Estimated by a model fitted to DFT

formula & theory & remark & work of separation W_sep [J m-2] \\
\hline
I41/amd Mo2N(001) on Pnnm InS(100) & ML-estimated r²SCAN+rVV10 & this method failed a lab check: work of separation & 1.43 \\